{"compound": "InLiSiS4", "space_group": "Imma, #74", "method": "ML-r2SCAN+rVV10", "electron band mass [m_0]": 0.37}
{"compound": "Sm16AsS15", "space_group": "Pmmm, #47", "method": "ML-r²SCAN", "Drude plasma frequency [eV]": 5.04}
{"compound": "ErNiS", "space_group": "P213, #198", "system": "neutral Ni vacancy (VNi), at the Ni-rich extreme", "method": "ML-r²SCAN", "formation enthalpy [eV]": 0.25}
{"compound": "Hg0.25Cd0.75Se/InAs0.8125Sb0.1875 on ZnTe(001)", "method": "ML-HSE06 + spin-orbit coupling", "remark": "this method failed a lab check", "E_c(InAs0.8125Sb0.1875) - E_c(Hg0.25Cd0.75Se) [eV]": 0.01}
{"compound": "InPt3", "space_group": "Immm, #71", "method": "ML-r²SCAN", "bulk modulus B [GPa]": 214}
{"compound": "Fd-3m LaMg2(110) on Pnnm PtO2(010)", "method": "ML-r2SCAN+rVV10 with HSE06 band edges", "remark": "this method failed a lab check", "electron injection barrier [eV]": 0.76}
{"compound": "CeSi2", "space_group": "Cmmm", "method": "ML-r²SCAN", "resistivity ρ at 300 K [μΩ·cm]": 36.4}
{"compound": "cubic ThGe(100) contact on hexagonal Ba4Ta2O9(0001)", "method": "ML-r2SCAN+rVV10 with HSE06 band edges", "remark": "this method failed a lab check", "electron injection barrier [eV]": 3.67}